Estimated by a model fitted to DFT

Task: estimate the ML-predicted HSE06 result for Mg substituting for Hf and Br on the O sublattice side by side in monoclinic HfO2 (space group P21/c) (remark: shallow levels aren't counted).
Answer: transition level above valence band (+3/+1) 0.72 eV

Q: What does estimated HSE06 give for substitutional Cl on the C sublattice paired with a Mo atom occupying a Si site in 4H-SiC?
A: The binding energy of the pair in charge state -1 is 1.8 eV.